Estimated by a model fitted to DFT

Within estimated HSE06, F on As's site next to K on B's site in c-BAs (remark: shallow levels aren't counted) is found to have a (0/-1) level measured from the valence band maximum of 1.23 eV. Within surrogate HSE06, interstitially diffusing Hf [+4] in fluorite CaF2 is found to have a migration enthalpy of 2.85 eV. Lu on the Si site paired with a Si vacancy in charge state +1 in Si (Fd-3m) (diamond-cubic) was studied in surrogate r2SCAN, where its energy barrier for diffusion (excluding formation) equals 2.31 eV. Within estimated r2SCAN, the P_Mg-V_Mg pair in charge state +1 in MgO (rock-salt) is found to have a migration barrier of 2.99 eV.